Surrogate-model predictions

zirconium tritelluride (001)/nickel monoboride (010)
functional: ML-estimated r2SCAN+rVV10
interface separation energy: 1.06 J/m²

Fm-3m Co2FeAl(110) on Fm-3m Ni(110)
functional: ML-estimated r2SCAN+rVV10
interface separation energy: 4.12 J/m²

cadmium(10-11)/Ga2AsP(100) [zincblende (110)]
functional: ML-estimated r2SCAN+rVV10
remark: this method failed a lab check: work of separation
interface separation energy: 0.95 J/m²

KHgF3(110)/yttrium borate (100)
functional: ML-estimated r2SCAN+rVV10
interface separation energy: 1.41 J/m²

indium arsenide (100)/Na3OCl(100)
functional: ML-estimated r2SCAN+rVV10
interface separation energy: 1.41 J/m²

Cs2PtC2(11-20)/disilicon dinitride oxide (110)
functional: ML-estimated r2SCAN+rVV10
interface separation energy: 1.37 J/m²

PdHg(101)/hexaindium heptasulfide (001)
functional: ML-estimated r2SCAN+rVV10
remark: this method failed a lab check: work of separation
interface separation energy: 0.63 J/m²

R-3m B6As(10-11) on P-3m1 SrMg2N2(0001)
functional: ML-estimated r2SCAN+rVV10
interface separation energy: 1.41 J/m²

P6/mmm CoSn(20-21) on Fm-3m NbN(100)
functional: ML-estimated r2SCAN+rVV10
interface separation energy: 1.98 J/m²

hafnium monosilicide (001)/strontium zinc oxide (001)
functional: ML-estimated r2SCAN+rVV10
remark: this method failed a lab check: work of separation
interface separation energy: 1.81 J/m²

Pm-3m CoAl(110) on I-42d CuGaSe2(110)
functional: ML-estimated r2SCAN+rVV10
remark: this method failed a lab check: work of separation
interface separation energy: 1.65 J/m²

PtCoO2(01-12)/Ca3SnO(110)
functional: ML-estimated r2SCAN+rVV10
remark: this method failed a lab check: work of separation
interface separation energy: 1.59 J/m²